| compound | theory | remark | Schottky barrier height for electrons [eV] |
|---|---|---|---|
| TiNi$_{3}$/AlGaN$_{2}$(0001) interface | ML-r2SCAN with HSE06 band edges | this method failed a lab check | 1.89 |
| LaPb$_{3}$/diamond(110) interface | ML-r2SCAN with HSE06 band edges | this method failed a lab check | 4.07 |